# Output of a DFT surrogate for known or invented materials

Within ML-r2SCAN+rVV10 with HSE06 band edges, hexagonal Co(0001) on top of zinc-blende ZnTe(111)B, lattice match 3 (remark: this method failed a lab check) is found to have a barrier height ΦBn of 1.31 eV.
bcc Ta(100) on top of orthorhombic LaFeO3(110) was studied in ML-r2SCAN+rVV10 with HSE06 band edges (remark: this method failed a lab check), where its barrier height ΦBn equals 1.15 eV.
orthorhombic AuSn4(110) on top of cubic HfO2(110), lattice match 3 was studied in ML-r2SCAN+rVV10 with HSE06 band edges (remark: this method failed a lab check), where its barrier height ΦBn equals 1.81 eV.
Within ML-r2SCAN+rVV10 with HSE06 band edges, cubic ZrMo2(110) on top of stannite Cu2CdSnTe4(001) (remark: this method failed a lab check) is found to have a barrier height ΦBn of 0.36 eV.